ML-DFT-r2SCAN gives neutral v_Se in As2Se2S in Pnma (Se-rich) a formation energy of 1.01 eV. ML-r2SCAN+rVV10 gives a (100) slab of Cu3Ti2Tl3P2S6 in I-42m a surface energy of 0.45 J/m². ML-r2SCAN+rVV10 predicts that C17H16BrNO3S in P-1 has a mean electron effective mass of 8.3 electron masses. ML-DFT-r2SCAN gives Mn2C in Cmmm a plasma frequency of 3.53 eV. ML-DFT-r2SCAN gives an isolated Pd solute atom in Ti in P63/mmc a heat of solution from its element of -0.73 eV. ML-r2SCAN+rVV10 gives the La (111)/GaN (11−20) (wurtzite structure) interface (remark: this method failed a lab check) a work of separation of 2.53 J/m². ML-r2SCAN with HSE06 band edges gives the Ga2AsSb (001)–Pd2B interface (remark: this method failed a lab check) an electron barrier of 0.16 eV. ML-DFT-r2SCAN predicts that a-Fe0.8Zr0.15P0.05 (remark: a learned potential made the glass; the modulus is about 15% above a fully relaxed glass's) has a Young's modulus of 127 GPa. ML-r2SCAN+rVV10 gives 1L-WS2 in contact with Mo (110) a unrelaxed work of separation of 1.61 J/m². ML-DFT-r2SCAN predicts that Rh2Si2O7 in Fd-3m has a mean linear thermal expansion at 300 K of 5.3 ppm/K. ML-DFT-r2SCAN predicts that the (110) surface of ScF3 in Pm-3m has an ionization potential of 10.13 eV. ML-DFT-r2SCAN predicts that BaErAgSe3 in C2/m has a formation energy of -1.77 eV per atom. ML-DFT-r2SCAN predicts that Ca2GaRhO6 in P21/c has a predicted band gap of 0.04 eV. ML-DFT-r2SCAN gives SrLaON in P4/mmm a predicted band gap of 0.47 eV. ML-DFT-r2SCAN predicts that RbAu4In6 in Im-3m has a bulk modulus of 61 GPa. an ML model of a dielectric-dependent hybrid + SOC predicts that AgTaO3/YInO3 on Ba0.5Pb0.5TiO3(001) (remark: this method failed a lab check) has an electron barrier from the first layer into the second of 1.14 eV.